Predictions of a model fitted to DFT for known or invented materials:

ML-RPBE run on ZrGaAlGe(112) slab in #119 finished: H adsorption energy (RPBE) = -0.13 eV